RbNaTl2O4 (No. 166)
functional: ML-DFT-r2SCAN
formation energy: -1.19 eV per atom

Sr2Al3N2 (No. 139)
functional: ML-DFT-r2SCAN
formation energy: -0.81 eV per atom

Ca2Y6Mo9N22 (No. 156)
functional: ML-DFT-r2SCAN
formation energy: -1.05 eV per atom

Ge3S4F4 (Pbcn)
functional: ML-r²SCAN+rVV10
formation energy: -1.41 eV per atom